Properties predicted by machine learning.

We ran ML-r2SCAN+rVV10 on a-Mg₄₀Na₁₃.₃O₄₆.₇ (remark: a learned potential made the glass) and found that its Young's modulus is 92 GPa.
When amorphous Si80Ba20 oxynitride with 50% N is calculated with ML-r2SCAN+rVV10 (remark: a learned potential made the glass), the Young's modulus is 103 GPa.
We ran ML-r2SCAN+rVV10 on a-Hf₁₆.₆Ta₁₂.₁Ba₃.₉O₆₇.₄ (remark: a learned potential made the glass) and found that its Young's modulus is 107 GPa.
We ran ML-r2SCAN+rVV10 on amorphous Si34N29B28H9 at 2.351 g/cm³ (remark: a learned potential made the glass) and found that its Young's modulus is 147 GPa.
We ran ML-r2SCAN+rVV10 on a-Zn₂₇.₁Hf₁₀.₉Nb₃.₈O₅₈.₂ (remark: a learned potential made the glass) and found that its Young's modulus is 104 GPa.
When a-Bi₂₃.₆La₁₆.₄O₆₀ is calculated with ML-r2SCAN+rVV10 (remark: a learned potential made the glass), the Young's modulus is 48 GPa.
When a-La–Al–O–N (24.9 at.% La, 20.4 at.% Al, 27.9 at.% O and 26.8 at.% N) is calculated with ML-r2SCAN+rVV10 (remark: a learned potential made the glass), the Young's modulus is 96 GPa.
We ran ML-r2SCAN+rVV10 on amorphous Ni72Ta24Fe4 oxide (remark: a learned potential made the glass) and found that its Young's modulus is 103 GPa.
When amorphous Pd51Ta22Ca20Si7 oxide is calculated with ML-r2SCAN+rVV10 (remark: a learned potential made the glass), the Young's modulus is 77 GPa.
When a-Sn₂₂.₃Ga₈.₈Zn₅.₅O₆₃.₄ is calculated with ML-r2SCAN+rVV10 (remark: a learned potential made the glass), the Young's modulus is 126 GPa.
When amorphous Cr₇Ta₃ alloy is calculated with ML-r2SCAN meta-GGA (remark: a learned potential made the glass; the modulus is about 15% above a fully relaxed glass's), the Young's modulus is 133 GPa.
We ran ML-r2SCAN+rVV10 on a-Zn₃₄.₁P₇.₉In₁.₇O₅₆.₃ (remark: a learned potential made the glass) and found that its Young's modulus is 82 GPa.